Estimates for ideal, clean interfaces

At the ML-r2SCAN+rVV10 level, sodium(111) with a nickel monoboride (010) overlayer shows a work of separation (WoS) of 1.4 J m⁻².

According to ML-r2SCAN+rVV10, calcium molybdate (101) with a copper(100) overlayer (remark: this method failed a lab check: work of separation) has a work of separation (WoS) of 0.8 J m⁻².

At the ML-r2SCAN+rVV10 level, lanthanum niobate (110) with a Pt3Te4(0001) overlayer (remark: this method failed a lab check: work of separation) shows a work of separation (WoS) of 0.5 J m⁻².

According to ML-r2SCAN+rVV10, Ti3AlC(111) with a gold(111) overlayer has a work of separation (WoS) of 4.1 J m⁻².

According to ML-r2SCAN+rVV10, Cu2HgSiTe4(103) with a platinum monogermanide (001) overlayer (remark: this method failed a lab check: work of separation) has a work of separation (WoS) of 1.1 J m⁻².

According to ML-r2SCAN+rVV10, sodium chloride (100) with a diplatinum silicide (100) overlayer (remark: this method failed a lab check: work of separation) has a work of separation (WoS) of 0.4 J m⁻².

According to ML-r2SCAN+rVV10, LuMg(100) with a fcc cobalt(111) overlayer has a work of separation (WoS) of 3.5 J m⁻².

According to ML-r2SCAN+rVV10, gallium(III) selenide (010) with a DyNiSb(110) overlayer has a work of separation (WoS) of 1.3 J m⁻².

According to ML-r2SCAN+rVV10, Pnma PdSi(101) on Fm-3m YP(100) has a work of separation (WoS) of 1.4 J m⁻².

At the ML-r2SCAN+rVV10 level, I41/amd ThCl4(101) on Cmcm DyCl3(010) shows a work of separation (WoS) of 0.2 J m⁻².

According to ML-r2SCAN+rVV10, Ge2As2Te5(0001) with a gold(100) overlayer (remark: this method failed a lab check: work of separation) has a work of separation (WoS) of 1.1 J m⁻².

According to ML-r2SCAN+rVV10, Fm-3m Tl2PtCl6(100) on F-43m BAs(100) has a work of separation (WoS) of 0.6 J m⁻².